Machine-learning estimates, not calculations

compound  functional  work of separation per unit area [J/m^2]
W(100) [Im-3m] on TaP(103) [I4_1md]  estimated r2SCAN+rVV10  4.4
Im-3m W(110) on Fd-3m HfMo2(111)  estimated r2SCAN+rVV10  6.1
BaF2(110) [Fm-3m] on K3OI(110) [Pm-3m]  estimated r2SCAN+rVV10  0.5
Hf2Te(001) [C2/m] on Sb(0001) [R-3m]  estimated r2SCAN+rVV10  0.6